The numbers that follow are not calculations or measurements: all are machine-learned estimates of what the specified method would give. Some random noise has been added.

For the interfacial dopant segregation energy for a single Te atom replacing Si at the interface of IrSi on SiGe(110) (remark: an idealized interface), the ML-estimated r2SCAN meta-GGA value is about -1.8 eV.
Density functional theory with ML-estimated r2SCAN meta-GGA puts the segregation energy for an interstitial Zr atom at an interface site in the GdSi/Ge(100) stack (remark: an idealized interface) at about -4.4 eV.
For a system consisting of the Pt(Sn)–Si(Sn) pair in α-tin(II) oxide, the ML-estimated HSE06 hybrid DFT binding energy (positive if they attract) (between neutral defects) is 2.2 eV.
Turning to K(110) bonded to Ti-ended Ti2AlN(0001) (211 MAX structure) with an amount of B equivalent to 1.50 ML in between (remark: this method has passed no lab check, and failed one on pairs that react), the ML-estimated r²SCAN+rVV10 work of separation (relaxed, with the impurity staying on whichever surface gives the lower energy) amounts to 1.59 J/m².
With the ML-estimated r²SCAN+rVV10 functional, the relaxed film-substrate work of separation for a film of Sb(0001) on Re-ended ReB2(0001) (rhenium diboride structure) with O at a dose of 1.4e15 cm^-2 at the interface (remark: this method has passed no lab check, and failed one on pairs that react) works out to 0.4 J/m².
